Machine-learning estimates for known or invented materials (not simulated directly):

With ML-HSE06 + spin-orbit coupling, we obtain for the interface of InGaSb (In fraction 0.125) with Cd$_{0.6875}$Mg$_{0.3125}$S$_{0.625}$Se$_{0.375}$, strained to GaSb (001) (remark: this method failed a lab check) a hole barrier from the first layer into the second of 1.9 eV.